Surrogate-model predictions

ML-estimated HSE06 predicts that Si at a site normally held by O with the In_Ga substitutional defect as its nearest neighbour in beta-Ga2O3 has a complex binding energy for total charge 0 of -0.02 eV. surrogate HSE06 gives a single F atom replacing As adjacent to the Sn_In substitutional defect in CuAu-I ordered InGaAs2 (an ordered alloy) a fixed-charge binding energy (q = +1) of 0.54 eV. surrogate HSE06 predicts that a complex of Sn in place of one Hf atom and a Cr_i interstitial in monoclinic HfO2 has a binding energy (positive if they attract) (Sn_Hf(-2) + Cr_i(0) → Sn_Hf–Cr_i(-2)) of 0.54 eV. ML-HSE06 gives one Mg atom in place of a host Zr atom in the first coordination shell of the H_i defect in HfZrO4 [Pc] (an ordered alloy) a binding energy associated with Mg_Zr(-2) + H_i(-1) → Mg_Zr–H_i(-3) of -0.03 eV. ML-HSE06 predicts that a complex of C replacing a N atom and a Na_i interstitial in wurtzite AlN has a binding energy associated with C_N(+3) + Na_i(+1) → C_N–Na_i(+4) of -0.59 eV. ML-HSE06 predicts that Ca on the Zn sublattice paired with Na at a site normally held by Zn at nearest-neighbour distance in wurtzite ZnO has a neutral-state association energy of 0.08 eV. ML-predicted HSE06 predicts that a nearest-neighbor pair of a Co_i interstitial and molybdenum at an aluminum site in rhombohedral LaAlO3 has a binding energy for Mo_Al(0) + Co_i(0) → Mo_Al–Co_i(0) of 0.65 eV. ML-predicted HSE06 predicts that substitutional Sr on the C site as a nearest neighbour of one B atom in place of a host C atom in 4H-SiC [P63mc] has a binding energy (positive if they attract) (B_C(-1) + Sr_C(-2) → B_C–Sr_C(-3)) of -0.7 eV.